Estimates, from a fitted model

For each compound: ML-estimated forbidden gap [electron volts]; ML-estimated Debye temperature [kelvin]; ML-estimated room-temperature thermal conductivity [W/(m K)]; ML-estimated volume per atom [Å³/atom]; ML-estimated highest zone-center phonon frequency [cm⁻¹]
Ca0.25Sr0.75F2 | 10.7 400 3.63 15.43 350
AlBaScSe4 | 2.6 220 0.94 27.9 399
Rb2.88K0.12Nb2SbO11 | 3.5 310 1.04 16.73 916
BaGa2Si0.3Ge0.7S6 | 3.4 280 0.86 23.2 512
Rb0.3K1.7Pb3C3O9F2 | 4.3 260 0.84 14.88 1445
InGa2S4Cl | 2.8 240 1.55 23.6 414
BaCaGeS4 | 3.4 250 1.20 25.7 437
La1.99Eu0.01O2Se | 3.7 330 5.5 20.4 391
TiPb2O4 | 3.0 230 1.53 16.24 767
Te0.6Se1.4Mo (P6_3/mmc) | 1.4 240 16.0 21.5 347
Bi2Te0.2Se2.8 | 0.38 180 0.87 28.7 172
Zn0.05Cd0.95Ga2S4 | 3.5 290 2.59 22.3 366
Cu0.75Ag0.12Na0.08AlTe2 | 1.9 210 2.03 27.6 334
Ag3As0.9V0.1O4 (P-43n) | 1.7 210 1.24 14.31 809
Sc3GaS6 (Cmc21) | 2.3 370 2.47 20.5 404
Nd3AgSiSe7 | 2.1 230 0.73 24.4 386
Ba4GeSb4 | 0.62 180 0.86 38.2 196
Li0.4Na1.6ZnSi2Se6 (I4/mcm) | 2.9 200 0.89 25.0 507
YAgWSe2S2 | 1.3 210 1.22 22.2 386
Zn2Cd2Pd3S10 | 1.5 260 2.54 20.3 399
Bi0.95V0.05O2 | 2.3 250 1.62 14.73 714
TlCd4Al5Te12 | 2.0 180 0.97 31.8 332
BaBeIn2Te5 | 1.4 170 0.68 32.6 438
Nb0.04Ta1.96FeO6 | 2.2 460 3.22 11.56 885